This document contains no calculations or measurements, only machine-learned estimates of what each named method would give. Some random noise has been added.

Based on estimated HSE06, the binding energy Eb (neutral defects, positive means attraction) for the O–P complex (O_{Te}–P_{Cd}) in cadmium(II) telluride is estimated at about 1.4 eV.
Estimated HSE06 puts the Eb (neutral pair from neutral constituents, positive means attraction) for the Br_F-C_F complex in cubic CaF2 at 0.5 eV.
For a system consisting of the nickel–manganese complex (Ni_Zn–Mn_i) in wurtzite OZn (P63mc, hexagonal), the estimated HSE06 binding energy (positive if they attract) (between neutral defects) is 2.86 eV.
Here the binding energy (positive if they attract) (between neutral defects) for a defect pair of H in an interstitial position and Li in an interstitial position in calcium fluoride (CaF2) (Fm-3m) is given by estimated HSE06 as 0.7 eV.
Turning to a defect pair of the vanadium interstitial and the Zn interstitial in anatase TiO2 (I4_1/amd), the estimated HSE06 binding energy Eb (neutral defects, > 0 is attractive) amounts to about 0.3 eV.
When the Ga_{Sn}-B_{Sn} complex in α-tin monoxide (P4/nmm, #129) is treated with estimated HSE06, the complex binding energy (neutral defects, energy released on pairing) is about 0.4 eV.
Result for a Ni–C defect pair (Niᵢ–C(Cd)) in zinc-blende cadmium telluride (F4̄3m), estimated HSE06 level, pairing energy for neutral defects (positive = bound): 1.7 eV.
For reference, the estimated HSE06 association energy for neutral defects (> 0 is attractive) for an Ag interstitial next to Te on the O site (Ag_i–Te_O) in wurtzite BeO is 0.5 eV.
In estimated HSE06, the E<sub>bind</sub> (neutral pair from neutral constituents, energy released on pairing) associated with a Pd interstitial defect paired with Sr on the Zn site in cubic zinc sulphide is 0.9 eV.
Method: estimated HSE06; property: pair binding energy for neutral pair from neutral constituents (> 0 is attractive); structure: Cd on Ce's site next to interstitial Na in ceria (CeO2) (Fm-3m); value: 3.2 eV.
Applied to the Be_Y–Zr_Y pair in cubic Y2O3, estimated HSE06 gives the complex binding energy (positive if bound) for neutral defects as about 4.45 eV.
As for a complex of Zr at the Ga position and interstitial Fe in wurtzite GaN, the pairing energy (positive = bound) for neutral pair from neutral constituents with estimated HSE06 comes out at 0.8 eV.
The estimated HSE06 functional places the binding energy of the complex for neutral defects (energy released on pairing) for the complex formed by Ca incorporated on the W sublattice and Ga incorporated on the W sublattice in 2H-WS2 (P6_3/mmc, no. 194) at 0.7 eV.
The estimated HSE06 result for the complex binding energy (neutral defects, energy released on pairing) of the Pt$_{\mathrm{i}}$–C$_{\mathrm{S}}$ complex in molybdenite (moly disulfide) (#194) is 2.2 eV.
For reference, the estimated HSE06 pair binding energy for neutral defects (positive = bound) for the Br–Fe complex (Br_O–Fe_i) in rutile germania (P42/mnm) is -0.4 eV.
Using estimated HSE06, we find that the Eb (positive = bound) for neutral defects for Cr on Zn's site next to interstitial Ru in zinc-blende ZnSe (F-43m) is 1.9 eV.
